{"formula": "Ir₃Fe deposited on amorphous HfO₂", "xc": "ML-DFT (r2SCAN)", "remark": "a learned potential made the glass; this method failed a lab check", "effective work function (EWF) [eV]": 4.7}